BeGeSi2As2 (Cmc21) / ML-r²SCAN / phonon contribution to the Helmholtz free energy (T = 1000 K) -270 meV atom⁻¹
H3O5LiS (Pna21) / ML-r²SCAN / phonon contribution to the Helmholtz free energy (T = 1000 K) -45 meV atom⁻¹
Hf2SrO5 (C2/m) / ML-r²SCAN / phonon contribution to the Helmholtz free energy (T = 1000 K) -260 meV atom⁻¹
RaSc2Te4 (Cmcm) / ML-r2SCAN+rVV10 / phonon contribution to the Helmholtz free energy (T = 1000 K) -509 meV atom⁻¹
RbVH2As2O6 (Cmc21) / ML-r2SCAN+U / phonon contribution to the Helmholtz free energy (T = 1000 K) -191 meV atom⁻¹
RbTeF5 (Pnma) / ML-r2SCAN+rVV10 / phonon contribution to the Helmholtz free energy (T = 1000 K) -366 meV atom⁻¹
Ca2DyNbS6 (P21/c) / ML-r²SCAN / phonon contribution to the Helmholtz free energy (T = 1000 K) -363 meV atom⁻¹
Sc2SiO5 (I41/amd) / ML-r²SCAN / phonon contribution to the Helmholtz free energy (T = 1000 K) -156 meV atom⁻¹
Ca2Cu2Ba3As4 (P-3m1) / ML-r2SCAN+rVV10 / phonon contribution to the Helmholtz free energy (T = 1000 K) -467 meV atom⁻¹
FeZnNi2O6 (R3) / ML-r2SCAN+U / phonon contribution to the Helmholtz free energy (T = 1000 K) -191 meV atom⁻¹
NaMg(CO4)H (C2/c) / ML-r²SCAN / phonon contribution to the Helmholtz free energy (T = 1000 K) -113 meV atom⁻¹
Ag2Ba2PoSeF2 (P4mm) / ML-r²SCAN / phonon contribution to the Helmholtz free energy (T = 1000 K) -508 meV atom⁻¹
ZrPtO4 (Cmmm) / ML-r2SCAN+U / phonon contribution to the Helmholtz free energy (T = 1000 K) -199 meV atom⁻¹
LaV (Pm-3m) / ML-r²SCAN / phonon contribution to the Helmholtz free energy (T = 1000 K) -509 meV atom⁻¹
Sc2Te2Se (R-3m) / ML-r2SCAN+rVV10 / phonon contribution to the Helmholtz free energy (T = 1000 K) -440 meV atom⁻¹
Fe4CdO7 (C2/c) / ML-r²SCAN / phonon contribution to the Helmholtz free energy (T = 1000 K) -231 meV atom⁻¹
MgBeTe2 (Pmn21) / ML-r2SCAN+rVV10 / phonon contribution to the Helmholtz free energy (T = 1000 K) -374 meV atom⁻¹
SnSi3O8 (P3221) / ML-r²SCAN / phonon contribution to the Helmholtz free energy (T = 1000 K) -146 meV atom⁻¹
AgScP2Se6 (P-31c) / ML-r2SCAN+rVV10 / phonon contribution to the Helmholtz free energy (T = 1000 K) -422 meV atom⁻¹
Mg2GeO4 (R-3m) / ML-r2SCAN+U / phonon contribution to the Helmholtz free energy (T = 1000 K) -163 meV atom⁻¹
BiScZrSr5O10 (P21/c) / ML-r²SCAN / phonon contribution to the Helmholtz free energy (T = 1000 K) -292 meV atom⁻¹
Be2C (Fm-3m) / ML-r²SCAN / phonon contribution to the Helmholtz free energy (T = 1000 K) -31 meV atom⁻¹
Sn2Ca3O7 (Cmc21) / ML-r²SCAN / phonon contribution to the Helmholtz free energy (T = 1000 K) -227 meV atom⁻¹
VTaGeB4 (P63/mcm) / ML-r²SCAN / phonon contribution to the Helmholtz free energy (T = 1000 K) -162 meV atom⁻¹
NiNb4Lu3Ge4 (Pnn2) / ML-r²SCAN / phonon contribution to the Helmholtz free energy (T = 1000 K) -395 meV atom⁻¹
K2CS3 (C2/c) / ML-r²SCAN / phonon contribution to the Helmholtz free energy (T = 1000 K) -378 meV atom⁻¹
V3Te (Pm-3n) / ML-r²SCAN / phonon contribution to the Helmholtz free energy (T = 1000 K) -315 meV atom⁻¹
Co8Ni16P24Ru3 (R-3) / ML-r²SCAN / phonon contribution to the Helmholtz free energy (T = 1000 K) -272 meV atom⁻¹
Hf5Sn4 (P63/mcm) / ML-r²SCAN / phonon contribution to the Helmholtz free energy (T = 1000 K) -464 meV atom⁻¹
SnZrCa2Si2O10 (P-1) / ML-r²SCAN / phonon contribution to the Helmholtz free energy (T = 1000 K) -180 meV atom⁻¹
C12H14N4O6Zn (P-1) / ML-r2SCAN+rVV10 / phonon contribution to the Helmholtz free energy (T = 1000 K) 35 meV atom⁻¹
Al2MnTeO8 (Cmmm) / ML-r2SCAN+U / phonon contribution to the Helmholtz free energy (T = 1000 K) -127 meV atom⁻¹